Estimated by a model fitted to DFT

Calculations on cubic GaAs (100) on ferroelectric orthorhombic ZrO2 (100) with ML-r2SCAN+rVV10 yield a work of separation of 0.63 J/m².
Calculations on rhombohedral Bi4Se3 (0001) on fcc Ag (110) with ML-r2SCAN+rVV10 yield a work of separation of 0.92 J/m².
With ML-r2SCAN+rVV10, we obtain for AlB2-type YbSi2 (10-11) on orthorhombic RuB2 (110) a work of separation of 2.5 J/m².
Calculations on hexagonal NdGa2 (10-12) on anti-ThCr2Si2-type Gd2BiO2 (001) with ML-r2SCAN+rVV10 yield a work of separation of 2.39 J/m².
Calculations on cubic ScB12 (110) on β-Ta2N (10-10) with ML-r2SCAN+rVV10 yield a work of separation of 4.52 J/m².
With ML-r2SCAN+rVV10, we obtain for fcc Co (100) on MAX-phase Ti2GaN (10-10) a work of separation of 2.59 J/m².
Calculations on Fm-3m MgO(100) on I4/mmm K2MgH4(001) with ML-r2SCAN+rVV10 yield a work of separation of 0.42 J/m².
Calculations on Au(111) on MgSiN2(100) (β-NaFeO2 structure) with ML-r2SCAN+rVV10 (remark: this method failed its lab check) yield a work of separation of 1.39 J/m².
With ML-r2SCAN+rVV10, we obtain for rutile CoF2 (110) on trigonal GeO2 (10-10) a work of separation of 1.31 J/m².
With ML-r2SCAN+rVV10, we obtain for ferroelectric orthorhombic ZrO2 (110) on tetragonal AlInAs2 (100) [zincblende (110)] a work of separation of 1.21 J/m².
With ML-r2SCAN+rVV10, we obtain for Fd-3m NdPt2(100) on P63/mcm Zr5Ge3(10-10) a work of separation of 3.53 J/m².
With ML-r2SCAN+rVV10, we obtain for tetragonal NbP (001) on tetragonal BaS3 (001) (remark: this method failed a lab check: work of separation) a work of separation of 2.84 J/m².
With ML-r2SCAN+rVV10, we obtain for orthorhombic Pd7Se4 (010) on rosiaite-type PbSb2O6 (10-11) (remark: this method failed a lab check: work of separation) a work of separation of 1.06 J/m².
Calculations on P21/c MoO2(100) on R-3m Ba3P2O8(0001) with ML-r2SCAN+rVV10 (remark: this method failed a lab check: work of separation) yield a work of separation of 0.55 J/m².
Calculations on hexagonal BaAg5 (11-21) on C15 ZrW2 (110) with ML-r2SCAN+rVV10 yield a work of separation of 2.66 J/m².
Calculations on P21/m Ta2Se3(10-1) on Fm-3m ThN(100) with ML-r2SCAN+rVV10 yield a work of separation of 1.49 J/m².